Estimated by a model fitted to DFT

Calculations on the Sn(Hf)–Cᵢ center in baddeleyite-type HfO₂ with ML-estimated HSE06 yield a binding energy (positive if they attract) (between neutral defects) of 0.42 eV.